Machine-learning estimates, not calculations

| crystal | space group | case | method | remark | -1/-2 level relative to the VBM [eV] |
|---|---|---|---|---|---|
| InGaZnO4 | P2/m | first-neighbour pair formed by substitutional Cd on the Ga site and the Ag-on-Zn substitution, an ordered alloy | ML-predicted HSE06 | shallow levels aren't counted | 1.41 |